Neural-network predictions for real and hypothetical materials (not simulated directly)

When Si(100) [Fd-3m] covered by CaTa4O11(10-12) [P6_322] is calculated with ML-r2SCAN+rVV10 (remark: this method failed a lab check), the W_sep is 1.45 J m⁻².
When Sr3GeO(010) [Pnma] covered by Ba3In2O6(001) [I4/mmm] is calculated with ML-r2SCAN+rVV10 (remark: this method failed a lab check), the W_sep is 1.19 J m⁻².
We ran ML-r2SCAN+rVV10 on Fm-3m SrS(100) on Pm-3m LaAlO3(110), fit 2 (remark: this method failed a lab check) and found that its W_sep is 0.63 J m⁻².
We ran ML-r2SCAN+rVV10 on Fm-3m MgS(100) on I-42d CuInS2(101) (remark: this method failed a lab check) and found that its W_sep is 0.39 J m⁻².
We ran ML-r2SCAN+rVV10 on Ni3B(010) [Pnma] covered by LuS(100) [Fm-3m] (remark: this method failed a lab check) and found that its W_sep is 3.29 J m⁻².
We ran ML-r2SCAN+rVV10 on WC(10-10) [P-6m2] covered by SiO2(001) [I-42d], fit 2 (remark: this method failed a lab check) and found that its W_sep is 1.88 J m⁻².
We ran ML-r2SCAN+rVV10 on CuInS2(110) [I-42d] covered by MgAl2O4(100) [Fd-3m] (remark: this method failed a lab check) and found that its W_sep is 1.53 J m⁻².
When SrV2O6(001) [Pnma] covered by CaO(100) [Fm-3m] is calculated with ML-r2SCAN+rVV10 (remark: this method failed a lab check), the W_sep is 0.81 J m⁻².
When Ga2O3(100) [C2/m] covered by Mo5Si3(101) [I4/mcm] is calculated with ML-r2SCAN+rVV10 (remark: this method failed a lab check), the W_sep is 1.43 J m⁻².
When Cmcm DyCl3(001) on Fm-3m Cu(111), fit 2 is calculated with ML-r2SCAN+rVV10 (remark: this method failed a lab check), the W_sep is 0.50 J m⁻².
When InP(110) [F-43m] covered by Ca2SiO4(010) [Pnma] is calculated with ML-r2SCAN+rVV10 (remark: this method failed a lab check), the W_sep is 0.87 J m⁻².
When HfO2(100) [Pca2_1] covered by TbMg(100) [Pm-3m] is calculated with ML-r2SCAN+rVV10 (remark: this method failed a lab check), the W_sep is 2.26 J m⁻².
We ran ML-r2SCAN+rVV10 on BaCu4S3(010) [Cmcm] covered by Cu(100) [Fm-3m] (remark: this method failed a lab check) and found that its W_sep is 1.09 J m⁻².
When Cu(111) [Fm-3m] covered by Ir2P(110) [Fm-3m], fit 2 is calculated with ML-r2SCAN+rVV10 (remark: this method failed a lab check), the W_sep is 3.45 J m⁻².
When YH2(111) [Fm-3m] covered by TaON(100) [P2_1/c] is calculated with ML-r2SCAN+rVV10 (remark: this method failed a lab check), the W_sep is 2.05 J m⁻².
We ran ML-r2SCAN+rVV10 on P3121 AlPO4(0001) on Fm-3m Pd(100), fit 3 (remark: this method failed a lab check) and found that its W_sep is 1.61 J m⁻².
We ran ML-r2SCAN+rVV10 on Ge2Sb2Te5(0001) [P-3m1] covered by CaSe(100) [Fm-3m] (remark: this method failed a lab check) and found that its W_sep is 0.34 J m⁻².
We ran ML-r2SCAN+rVV10 on SrZrN2(10-14) [R-3m] covered by Na(110) [Im-3m] (remark: this method failed a lab check) and found that its W_sep is 0.55 J m⁻².
We ran ML-r2SCAN+rVV10 on Pbcn W2C(101) on Ibam SiS2(100) (remark: this method failed a lab check) and found that its W_sep is 1.66 J m⁻².
We ran ML-r2SCAN+rVV10 on MgAl2Se4(0001) [R-3m] covered by SrHBr(001) [P4/nmm] (remark: this method failed a lab check) and found that its W_sep is 0.18 J m⁻².
When Si(110) [Fd-3m] covered by InGaP2(001) [P-4m2] [zincblende (100)], fit 2 is calculated with ML-r2SCAN+rVV10 (remark: this method failed a lab check), the W_sep is 1.85 J m⁻².
We ran ML-r2SCAN+rVV10 on TiSi(110) [Pnma] covered by BaO(100) [Fm-3m] (remark: this method failed a lab check) and found that its W_sep is 1.38 J m⁻².
We ran ML-r2SCAN+rVV10 on Ni3P(110) [I-4] covered by ScAl3(100) [Pm-3m] (remark: this method failed a lab check) and found that its W_sep is 3.00 J m⁻².
We ran ML-r2SCAN+rVV10 on R-3m Bi2Te3(0001) on Fm-3m SrS(100) (remark: this method failed a lab check) and found that its W_sep is 0.32 J m⁻².